Estimated by a model fitted to DFT

1. 4H-SiC, N atom at an interstitial site beside a F interstitial: ML-predicted HSE06 binding energy of the +2 complex 1.7 eV
2. α-Al2O3, single Fe atom replacing Al next to one F atom in place of a host O atom: ML-predicted HSE06 (remark: shallow levels aren't counted) ε(+3/+2) above the valence band maximum 0.03 eV
3. polar orthorhombic HfO2, Sn_Hf-W_Hf pair: ML-estimated HSE06 (remark: shallow levels aren't counted) transition level below conduction band (+1/0) 2.57 eV